Estimates from a network trained on simulations for possibly hypothetical materials

Mg3MoO6 (R-3); ML-r2SCAN+U and HSE06; maximum polar-mode LO frequency ωLO 806 cm^-1
Co2Zn2Ge3 (P-3m1); ML-r2SCAN; density of states at the Fermi level 0.392 per eV per atom